Estimates from a network trained on simulations for materials that may not exist (not first-principles results):

When R-3m CdCN2(01-12) on Fd-3m Si(100), fit 4 is calculated with ML-r2SCAN+rVV10 with HSE06 band edges, the Ev(CdCN2) - Ev(Si) is -1.52 eV.
When the K2Te(110)/ZnO(11-20) heterojunction, coincidence cell 2 is calculated with ML-r2SCAN+rVV10 with HSE06 band edges, the Ev(K2Te) - Ev(ZnO) is 1.34 eV.
When R-3c AlF3(0001) on F-43m TbNiSb(110) is calculated with ML-r2SCAN+rVV10 with HSE06 band edges (remark: 4f levels left out), the Ev(AlF3) - Ev(TbNiSb) is -7.25 eV.
When the CuScO2(11-20)/cubic CuI(100) heterojunction is calculated with ML-r2SCAN+rVV10 with HSE06 band edges, the Ev(CuScO2) - Ev(CuI) is -0.85 eV.
We ran ML-r2SCAN+rVV10 with HSE06 band edges on the SrMnO3(111)/NaCl(100) heterojunction and found that its Ev(SrMnO3) - Ev(NaCl) is 1.14 eV.
When the Na2Se(111)/triclinic HfZrO4(001) [baddeleyite (001)] heterojunction is calculated with ML-r2SCAN+rVV10 with HSE06 band edges, the Ev(Na2Se) - Ev(HfZrO4) is 2.17 eV.
We ran ML-r2SCAN+rVV10 with HSE06 band edges on the RbTmO2(0001)/Sb2TeSe2(0001) heterojunction (remark: 4f levels left out) and found that its Ev(RbTmO2) - Ev(Sb2TeSe2) is 0.12 eV.
We ran ML-r2SCAN+rVV10 with HSE06 band edges on the CaS(100)/SiO2(110) [I-42d] heterojunction and found that its Ev(CaS) - Ev(SiO2) is 2.94 eV.
We ran ML-r2SCAN+rVV10 with HSE06 band edges on the FeAs2(101)/Sc2O3(110) heterojunction and found that its Ev(FeAs2) - Ev(Sc2O3) is 2.96 eV.
We ran ML-r2SCAN+rVV10 with HSE06 band edges on the Ca2ZnN2(001)/CaAl4O7(100) heterojunction and found that its Ev(Ca2ZnN2) - Ev(CaAl4O7) is 3.73 eV.
We ran ML-r2SCAN+rVV10 with HSE06 band edges on the InN(10-10)/HoN(100) heterojunction (remark: 4f levels left out) and found that its Ev(InN) - Ev(HoN) is -0.77 eV.
We ran ML-r2SCAN+rVV10 with HSE06 band edges on the RbCl(110)/NaTaO3(110) [Pm-3m] heterojunction and found that its Ev(RbCl) - Ev(NaTaO3) is -0.68 eV.
When R-3m KYS2(10-14) on Pnma LaGaO3(100) is calculated with ML-r2SCAN+rVV10 with HSE06 band edges, the Ev(KYS2) - Ev(LaGaO3) is 2.09 eV.
We ran ML-r2SCAN+rVV10 with HSE06 band edges on the AlGaN2(100) [wurtzite (11-20)]/AgAlO2(10-10) heterojunction and found that its Ev(AlGaN2) - Ev(AgAlO2) is 0.19 eV.
When the NaF(100)/SnO2(110) heterojunction is calculated with ML-r2SCAN+rVV10 with HSE06 band edges, the Ev(NaF) - Ev(SnO2) is -1.83 eV.
We ran ML-r2SCAN+rVV10 with HSE06 band edges on R-3m GaGeTe(0001) on P42/nmc ZrO2(101) and found that its Ev(GaGeTe) - Ev(ZrO2) is 3.43 eV.
When the FeSe2(101)/CaI2(0001) heterojunction is calculated with ML-r2SCAN+rVV10 with HSE06 band edges, the Ev(FeSe2) - Ev(CaI2) is 1.53 eV.
We ran ML-r2SCAN+rVV10 with HSE06 band edges on the RbLuS2(0001)/InSe(0001) [P63/mmc] heterojunction and found that its Ev(RbLuS2) - Ev(InSe) is 1.14 eV.
When the KI(100)/Ga2AsP(001) [zincblende (100)] heterojunction is calculated with ML-r2SCAN+rVV10 with HSE06 band edges, the Ev(KI) - Ev(Ga2AsP) is -1.90 eV.
We ran ML-r2SCAN+rVV10 with HSE06 band edges on the AlGaN2(100) [wurtzite (11-20)]/SnO(001) heterojunction and found that its Ev(AlGaN2) - Ev(SnO) is -1.60 eV.
When the YCuS2(100)/hexagonal Si3N4(10-10) heterojunction is calculated with ML-r2SCAN+rVV10 with HSE06 band edges, the Ev(YCuS2) - Ev(Si3N4) is 0.95 eV.
We ran ML-r2SCAN+rVV10 with HSE06 band edges on Pm-3m KZnF3(100) on I-4 ZnIn2Se4(100) and found that its Ev(KZnF3) - Ev(ZnIn2Se4) is -0.93 eV.
We ran ML-r2SCAN+rVV10 with HSE06 band edges on P63mc PbI2(0001) [4H polytype] on P21/c Pb2O3(100) and found that its Ev(PbI2) - Ev(Pb2O3) is -0.52 eV.
We ran ML-r2SCAN+rVV10 with HSE06 band edges on the RbLuO2(0001)/WSe2(0001) heterojunction, coincidence cell 2 and found that its Ev(RbLuO2) - Ev(WSe2) is 0.37 eV.
When the Na2Se(111)/TaRuSb(110) heterojunction is calculated with ML-r2SCAN+rVV10 with HSE06 band edges, the Ev(Na2Se) - Ev(TaRuSb) is -2.17 eV.
When the CaPdF6(01-12)/cubic GeTe(110) heterojunction is calculated with ML-r2SCAN+rVV10 with HSE06 band edges, the Ev(CaPdF6) - Ev(GeTe) is -3.96 eV.
When Fm-3m MgO(100) on P4/nmm BiOI(001) is calculated with ML-r2SCAN+rVV10 with HSE06 band edges, the Ev(MgO) - Ev(BiOI) is 0.60 eV.
When P42/mnm MgF2(100) on Cmcm InBr(010) is calculated with ML-r2SCAN+rVV10 with HSE06 band edges, the Ev(MgF2) - Ev(InBr) is -6.79 eV.
When the SrTe(100)/BaSnO3(110) heterojunction, coincidence cell 2 is calculated with ML-r2SCAN+rVV10 with HSE06 band edges, the Ev(SrTe) - Ev(BaSnO3) is 2.67 eV.
When the CaTiO3(010)/BeSe(111)A heterojunction is calculated with ML-r2SCAN+rVV10 with HSE06 band edges, the Ev(CaTiO3) - Ev(BeSe) is -2.41 eV.
When I41/amd HfSiO4(101) on Pm-3m CsPbCl3(110) is calculated with ML-r2SCAN+rVV10 with HSE06 band edges, the Ev(HfSiO4) - Ev(CsPbCl3) is -2.59 eV.
When the Ag3PSe4(110)/trigonal Si3N4(10-10) heterojunction is calculated with ML-r2SCAN+rVV10 with HSE06 band edges, the Ev(Ag3PSe4) - Ev(Si3N4) is 1.09 eV.